Surrogate-model predictions

| compound | space group | case | functional | remark | result |
|---|---|---|---|---|---|
| monoclinic HfO2 | P21/c | substitutional arsenic on the oxygen sublattice next to substitutional yttrium on the hafnium sublattice | estimated HSE06 | shallow levels aren't counted | ε(0/-2) above the valence band maximum 2.74 eV |
| wurtzite AlN | - | substitutional Na on the Al site adjacent to the Si_N substitutional defect | ML-HSE06 | shallow levels aren't counted | 0/-1 ionization level above the VBM 2.6 eV |
| alpha-Al2O3 | - | H_i interstitial beside a Fe_Al substitution | estimated HSE06 | shallow levels aren't counted | 0/-2 thermodynamic level (from VBM) 5.92 eV |
| anatase (TiO2) | - | Si on Ti's site next to interstitial Mn | estimated HSE06 | shallow levels aren't counted | transition level above valence band (+7/+5) 1.17 eV |
| α-quartz SiO2 | P3221 | interstitial F paired with Cd at a site normally held by Si at nearest-neighbour distance | surrogate HSE06 | shallow levels aren't counted | transition level for -1/-2 relative to the VBM 3.45 eV |
| HfZrO4 | Pc | iron at a zirconium site beside carbon in place of one oxygen atom, an ordered alloy | estimated HSE06 | shallow levels aren't counted | +2/+1 level, VBM-referenced 3.19 eV |
| 3C-SiC | - | substitutional Ge on the Si sublattice beside Ag replacing a Si atom | surrogate HSE06 | shallow levels aren't counted | -1/-2 charge-state transition energy above the VBM 1.49 eV |